# Properties predicted by machine learning for known or invented materials (not simulated directly)

We ran ML-r²SCAN on monoclinic Rh2Cu6W (C2/m, monoclinic) and found that its transport spin polarisation is 1 %.
When Cu7PdF12 (R-3) is calculated with ML-r²SCAN, the transport spin polarisation is -100 %.
We ran ML-r²SCAN+rVV10 on monoclinic TaCoSe4 (P2/m, monoclinic) and found that its transport spin polarisation is 10 %.
We ran ML-r²SCAN on orthorhombic Ru6ZrSi5 (Cmmm, orthorhombic) and found that its transport spin polarisation is 15 %.
When rhombohedral ZnGaRh4Mn2 (R-3m, rhombohedral) is calculated with ML-r²SCAN, the transport spin polarisation is -2 %.
When NiRu4Ir (Amm2) is calculated with ML-r²SCAN, the transport spin polarisation is -2 %.
We ran ML-r²SCAN on Ba12Ni5Bi (Immm) and found that its transport spin polarisation is 1 %.
We ran ML-r²SCAN on CuAl2SeS3 (P1) and found that its transport spin polarisation is -83 %.
When La3Ru2Cu4 (C2/m) is calculated with ML-r²SCAN, the transport spin polarisation is 5 %.
We ran ML-r²SCAN on Hf3Zr5FeBi5 (Amm2) and found that its transport spin polarisation is 7 %.
We ran ML-r²SCAN on cubic Co4WHf (F-43m, cubic) and found that its transport spin polarisation is 16 %.
When hexagonal Rh6Ir2Ag2CuFe (P-6m2, hexagonal) is calculated with ML-r²SCAN, the transport spin polarisation is 8 %.
We ran ML-r²SCAN on hexagonal Ni6NbSi4 (P-6m2, hexagonal) and found that its transport spin polarisation is 9 %.
When Ta3Al9Zn6Fe2Ru8 (I4/mmm) is calculated with ML-r²SCAN, the transport spin polarisation is 5 %.
When triclinic MoGe3P5 (P-1, triclinic) is calculated with ML-r²SCAN, the transport spin polarisation is -3 %.
We ran ML-r²SCAN on orthorhombic AuRu7Nb2Zr6 (Pmmm, orthorhombic) and found that its transport spin polarisation is 2 %.
When orthorhombic Rh6MnSi5 (Cmmm, orthorhombic) is calculated with ML-r²SCAN, the transport spin polarisation is 13 %.
We ran ML-r²SCAN on orthorhombic Zn5Cu (Amm2, orthorhombic) and found that its transport spin polarisation is 32 %.
When tetragonal Cu7VSr7As8 (P4/mmm, tetragonal) is calculated with ML-r²SCAN, the transport spin polarisation is 7 %.
When triclinic Au2Fe4Zn2Sr2Ba6N3 (P1, triclinic) is calculated with ML-r²SCAN, the transport spin polarisation is 9 %.
We ran ML-r²SCAN on hexagonal Ir3Sn13Fe3Mn6 (P6mm, hexagonal) and found that its transport spin polarisation is 35 %.
We ran ML-r²SCAN on orthorhombic Cu5NiCr2 (Pbam, orthorhombic) and found that its transport spin polarisation is 12 %.
When Ti4TaV5 (P4/mmm) is calculated with ML-r²SCAN, the transport spin polarisation is 5 %.
We ran ML-r²SCAN on hexagonal Ni7La2 (P6_3/mmc, hexagonal) and found that its transport spin polarisation is 6 %.